| Crystal | Space group | Case | Theory | Remark | Result |
|---|---|---|---|---|---|
| OsRu/amorphous ZrO₂ interface | - | - | ML-r²SCAN | a learned potential made the glass; this method failed a lab check | effective work function 4.51 eV |
| GaN with an amorphous Ho₀.₇In₀.₃O₁.₅ overlayer | - | - | ML-r²SCAN with hybrid band edges | a learned potential made the glass; this method failed a lab check; 4f levels left out | conduction-band offset ΔEc (Ho₀.₇In₀.₃O₁.₅ minus GaN) 0.00 eV |
| (110)-oriented monoclinic O4 Sn1 Zr1 surface | #15 | from the bulk band edges | ML-HSE | - | ionization potential 7.47 eV |
| amorphous Hf₀.₅₉Si₀.₂₆Sc₀.₁₅O₀.₈₆₄N₀.₇₀₇ | - | - | ML-r²SCAN+rVV10 | a learned potential made the glass | formation energy -2.61 eV atom⁻¹ |
| I4/m Nb5Se4(110) on P-31m BaSb2O6(11-20) | - | - | ML-r²SCAN+rVV10 with HSE06 band edges | this method failed a lab check | Schottky barrier Φn 0.90 eV |
| monoclinic Ca1 O4 Sb2 | #11 | - | ML-r²SCAN | without LO-TO splitting | highest phonon wavenumber at q = 0 (without LO–TO splitting) 700 cm-1 |
| a-SiO₂/a-HfO₂ (oxide layer: 50% Ge + 50% Tl) | - | - | ML-r²SCAN | a learned potential made the glass; this method failed a lab check; the HfO2 is largely crystalline | Vth change -0.807 V |
| tetragonal Au1 Co1 Mn2 | #129 | Vac(Au) migration, path: the easiest | ML-r²SCAN on a learned potential's paths | - | migration barrier 0.79 eV |
| crystalline Zr3Ti on amorphous Al2O3 | - | - | ML-r²SCAN | a learned potential made the glass | work per unit area to separate the interface without relaxation 4.11 J/m2 |
| monoclinic Al1 Li1 Mn1 Se7 Zn4 | #4 | - | ML-r²SCAN+rVV10 | without LO-TO splitting | highest phonon wavenumber at q = 0 (without LO–TO splitting) 372 cm-1 |
| alpha-chromium metal | - | single iron impurity atom | ML-r²SCAN | - | impurity solution energy relative to its pure element 0.59 eV |
| CuCoGe | Pnma | Co and Cu on each other's sites, charge: 0 | ML-r²SCAN | - | antisite pair formation energy (nearby sites) 0.40 eV |